These calculated values have been blurred a little, so none is exact.

With approximate r2SCAN+rVV10 with HSE06 band edges, the electron barrier from the lower sheet into the upper for the BiBrTe/tin disulfide vdW heterojunction is 0.6 eV.
For the tungsten ditelluride/lead iodide vdW heterojunction, approximate r2SCAN+rVV10 with HSE06 band edges gives the electron barrier from the lower sheet into the upper as 0.99 eV.
Q: What is the approximate r2SCAN+rVV10 with HSE06 band edges electron barrier from the lower sheet into the upper for the Sb2Te2Se/SiH vdW heterojunction? A: -2.08 eV.
For the electron barrier from the lower sheet into the upper of GeS on MoS2, approximate r2SCAN+rVV10 with HSE06 band edges yields about 1.3 eV.
The approximate r2SCAN+rVV10 with HSE06 band edges value of the electron barrier from the lower sheet into the upper for the PtSeTe/MoxW1−xSe2 (x = 0.75) vdW heterojunction is about -0.08 eV.
Next is In2Se3-tet on WTe2, where approximate r2SCAN+rVV10 with HSE06 band edges puts the electron barrier from the lower sheet into the upper at 0.0 eV.
For the electron barrier from the lower sheet into the upper of LaOBr on WSSe, approximate r2SCAN+rVV10 with HSE06 band edges yields about 0.92 eV.
Result for the tin monosulfide/antimony telluride vdW heterojunction, approximate r2SCAN+rVV10 with HSE06 band edges level, electron barrier from the lower sheet into the upper: 1.01 eV.
Approximate r2SCAN+rVV10 with HSE06 band edges predicts the electron barrier from the lower sheet into the upper for the tungsten ditelluride/platinum ditelluride vdW heterojunction to be 0.21 eV.
